Estimates, from a fitted model

ML-estimated Debye temperature Θ_D [K]:
RbMgSb: 216
Rb5Ga4Bi5: 130
Ir2Al8S: 383
NbAl1.5Cu0.5: 530
Mn3Hf2Te6: 175
Ti5Si1.4P1.6: 514
LuCd: 210
In0.96Fe0.04Sb: 200
Hf7Ni3B8: 506
Ga0.3378Ge3.8842C: 405
Mo5Si2.45P0.55: 467
Au0.7Pt0.3S2: 218
BaCrTeO6: 358
Zr5Ge2.8Ru0.2: 354
hexagonal MnC2 (P6_3/mmc, #194): 531
Sr2CuTe0.78W0.22O6: 396
Nb0.4Re0.6: 315
Mg2P0.4Nb0.6N3: 623
ZrP1.68S0.32: 477
Na(FeSe)2: 206
Na3SmS4O13: 356
Ba3Be6Cr2P10: 416
Er4Ge9Rh13: 366
Pb0.2Sn0.88Se0.12Te0.8: 181